These calculated values have been blurred a little, so none is exact.

For reference, the approximate HSE06 hybrid DFT charge-state transition level (0/2+) under the CBM for the complex formed by a substitutional Ge impurity at the La site and a substitutional Ge impurity at the La site in hexagonal lanthana (P$\bar{3}$m1, trigonal) is about 1.69 eV.
Approximate HSE06 hybrid DFT predicts the charge-state transition level (0/1+) under the CBM for the complex formed by a substitutional C impurity at the O site and a substitutional La impurity at the Hf site in ferroelectric orthorhombic hafnia to be about 2.5 eV.
Modelling the complex formed by a substitutional Al impurity at the Zr site and a substitutional Si impurity at the Hf site in ordered Hf$_{0.5}$Zr$_{0.5}$O$_2$ (Pc, monoclinic, ordered alloy phase) (remark: the host may rearrange around Al_Zr–Si_Hf(+1); the host may rearrange around Al_Zr–Si_Hf(+2)) with approximate PBE0, one finds that the charge-state transition level (1+/2+) referenced to the VBM is 1.62 eV.
The migration barrier height along [0 0 1] for migration of the Na interstitial in gallium(III) nitride (+1 charge state), according to approximate HSE06 hybrid DFT, is about 1.94 eV.
[approximate HSE06 hybrid DFT] The E(impurity at interface) − E(impurity in bulk Si) for interstitial F at the Si/Si$_{0.75}$Ge$_{0.25}$(001) interface (2D concentration of 1.66×10¹⁴ atoms per cm²) (remark: the alloy is an ordered stand-in) is 0.0 eV.
In approximate HSE06 hybrid DFT, the charge-state transition level (1+/2+) under the CBM associated with the complex formed by a substitutional Al impurity at the La site and a vacant O site in A-type lanthana is about 2.00 eV.
Entry for a vacancy of Ca next to interstitial H in CaF2 (Fm-3m): approximate HSE06 hybrid DFT E$_b$ (positive = bound) for E$_F$ at midgap = about 1.77 eV.
Our approximate r2SCAN+rVV10 estimate of the work of separation W$_{sep}$ for a SrTl (110)/Cu$_3$TaSe$_4$ (110) junction (remark: this method failed a lab check: work of separation) is about 0.8 J m-2.
[approximate HSE06+SOC] The segregation energy relative to the bulk for B substituting for Si on the film side of the interface between Si and amorphous Ti$_{0.50}$Si$_{0.50}$ (sample 1, site 8, coordinated by 7 Ti and 1 Si) is -0.87 eV.
Here the barrier height for holes going from GaN to Al$_{0.125}$Ga$_{0.875}$N for the GaN/Ga$_{0.875}$Al$_{0.125}$N heterojunction (substrate: GaN(10$\bar{1}$0)) (remark: this method failed a lab check: barrier for holes) is given by approximate HSE06+SOC as 0.0 eV.
